Estimates, from a fitted model

Columns: ML-estimated stiffness coefficient C44 [GPa]; ML-estimated CTE [ppm/K]; ML-estimated ΔH_f [eV/atom]; ML-estimated highest zone-center phonon frequency [cm⁻¹]
Cl1 Li1 O3 = 13.4, 44.1, -0.78, 1000
Fe11 Lu20 = 20.1, 11.8, -0.11, 190
Rb3NiF5 = 15.5, 26.0, -2.7, 430
Al2 Gd1 N1 Ni2 = 75, 10.4, -0.9, 530
TmSO4 = 44.0, 9.2, -2.7, 1100
Ni0.99W1.01 = 144, 7.5, -0.04, 250
Ni3.04Al0.8096Ga0.0704Ta0.08 = 126, 12.2, -0.39, 340
Ga1 Hf1 V1 = 85, 9.3, -0.43, 280
Ag0.85Na0.15Cl = 5.6, 32.3, -0.8, 200
Al0.8Co6.32W0.792V0.088 = 158, 11.1, -0.09, 320
La0.07Gd0.93 = 22.0, 11.8, -0.08, 120
Al0.8Co6.32W0.792Te0.088 = 146, 10.9, -0.10, 320
EuTi0.99Nb0.01O3 = 109, 9.1, -3.5, 570
Al8 Mn4 Nd1 = 68, 13.6, -0.33, 390
Pd0.6Pt0.4 = 82, 10.4, -0.02, 220
Hf1.5Co0.5 = 51, 8.1, -0.28, 220
Xe0.9I0.1 [No. 225] = 3.46, 49.2, -0.37, 130
CdF1.94Pb0.06 = 21.7, 19.7, -2.4, 350
Fe0.49Mn0.51 = 141, 12.7, -0.03, 260
NiBrF = 10.2, 18.0, -1.4, 430
ordered Rb0.25Na0.75I = 5.3, 43.2, -1.5, 130
KCl0.17Br0.83 = 5.5, 39.2, -2.1, 140
Ca2.99Mg0.01Fe1.49Al0.51Si3O12 = 48.0, 6.5, -3.1, 1000
ordered Cs0.5Rb0.5F = 8.3, 31.2, -2.9, 170